Output of a DFT surrogate for known or invented materials (not calculations).

Compound  Space group  Functional  Energy spacing of the two uppermost valence bands [eV]
Mg4SSe3  No. 160  ML-r2SCAN+rVV10  0.001